Surrogate-model predictions

| formula | symmetry | system | functional | result |
|---|---|---|---|---|
| wurtzite GaN | - | Y_Ga-Y_Ga complex | ML-predicted HSE06 | energy lowering upon pairing, Y_Ga(0) + Y_Ga(0) → Y_Ga–Y_Ga(0) -0.11 eV |
| SiC | P63mc | Co migration by the vacancy mechanism, 4H, on Si's site, paired with a vacancy of Si, charge +1 | ML-estimated HSE06 | migration barrier 5.55 eV |
| polar orthorhombic HfO2 | - | K substituting for Hf next to a missing Hf atom | estimated HSE06 | energy gain upon K_Hf(-3) + v_Hf(-4) → K_Hf–v_Hf(-7) -0.9 eV |
| ZrO2 | P21/c | migration of interstitial nitrogen, monoclinic, charge -1 | ML-predicted r2SCAN | migration enthalpy 1.94 eV |
| α-Al2O3 | - | Hf occupying one Al site immediately neighbouring substitutional Li on the Al site | estimated HSE06 | binding energy with pair and constituents neutral 6.54 eV |